These calculated values have been blurred a little, so none is exact

[approximate HSE06] 4H-SiC (space group P63mc), Cl on C's site next to P on C's site: binding energy Eb (positive if bound) for (Cl_C–P_C)⁰ formed from Cl_C⁻¹ + P_C⁺¹ = 0.34 eV
[approximate HSE06] wurtzite gallium nitride, Be_Ga–F_i (remark: Be_Ga–F_i can rearrange into a lower defect; F_i can rearrange into a lower defect): binding energy Eb (positive if bound) for neutral defects = 2.25 eV
[approximate HSE06] bixbyite indium oxide, Ga_In–N_O: binding energy Eb (positive if bound) for (Ga_In–N_O)⁰ formed from Ga_In⁰ + N_O⁰ = -0.06 eV
[approximate HSE06] wurtzite ZnO (space group P63mc), Cu on Zn's site next to F on O's site: binding energy Eb (positive if bound) for (Cu_Zn–F_O)⁰ formed from Cu_Zn⁰ + F_O⁺¹ + e⁻ = 0.84 eV
[approximate HSE06] zinc-blende ZnSe (space group F-43m), vacancy of Zn next to a vacancy of Zn (remark: v_Zn–v_Zn(0) can rearrange into a lower defect; the host may rearrange around v_Zn–v_Zn(0); v_Zn–v_Zn can rearrange into a lower defect): binding energy Eb (positive if bound) for neutral defects = 0.26 eV
[approximate HSE06] monoclinic zirconia (space group P21/c), Sr_Zr–F_i (remark: Sr_Zr–F_i can rearrange into a lower defect; F_i can rearrange into a lower defect): binding energy Eb (positive if bound) for (Sr_Zr–F_i)⁻³ formed from Sr_Zr⁻² + F_i⁻¹ = 0.47 eV
[approximate HSE06] α-alumina (space group R-3c), C_Al–Hf_Al (remark: C_Al–Hf_Al(-3) has rearranged away from the named sites; the host may rearrange around C_Al–Hf_Al(-3); the host may rearrange around C_Al(-3)): binding energy Eb (positive if bound) for (C_Al–Hf_Al)⁻³ formed from C_Al⁻³ + Hf_Al⁰ = 2.54 eV
[approximate HSE06] low quartz (silica), Ga_Si–Cu_i (remark: the host may rearrange around Ga_Si–Cu_i(-2); the host may rearrange around Cu_i(-1)): binding energy Eb (positive if bound) for Fermi energy at the conduction band edge = -0.3 eV